Estimates for ideal, clean interfaces

a Ti3AlC(111) (Pm-3m)/Na(110) (Im-3m) junction was studied in ML-predicted r²SCAN+rVV10, where its work of separation equals 1.58 J/m². a Pd16S7(110) (I-43m)/Nb3Pt(110) (Pm-3n) junction was studied in ML-predicted r²SCAN+rVV10, where its work of separation equals 4.55 J/m².